Estimates, from a fitted model

ML-estimated high-frequency dielectric constant:
Pr2As5Al3: 11.9
Sr2Bi2PdSe4S3: 10.4
MgSnP2: 7.9
Zn4SiSb2As2: 13.9
Tb2CuO4: 5.9
Al0.65In0.35N [P6_3mc]: 4.78
iodine trifluoride: 2.93
S0.1Te0.9 [P3_221]: 20.7
HfBr4: 3.66
Sr2Mg2Ga12O22: 3.01
KAl1.97Fe0.03Br7: 2.79
Dy2Pt2O7: 6.0
CoLa2O6Sc [P2_1/c]: 4.95
ScInO3: 3.97
Y7BiTe12: 13.2
Al0.64In0.052Sn0.078Ga0.23N: 4.56
NaCl0.98Br0.02 [Fm-3m]: 2.33
Nb2ZnSn3O9: 5.5
Cs2AuCl4: 3.08
MnBi0.12Sb1.88Te4 [R-3m]: 31.9
GeAs2S6: 6.1
Gd2Fe3H15: 7.0
Nb2NiS5 [Cmcm]: 23.0
Tm2As3P: 13.8
BaFeSe2: 7.3
EuBe2P2: 9.6
Dy2Ti2S7: 10.6
ZnCu2I3: 4.73
NaZnCl3: 2.61
Ni0.1Zn0.9Al2O4: 3.03
Na0.99Ag0.01Br: 2.55
TiAg6Se5: 8.8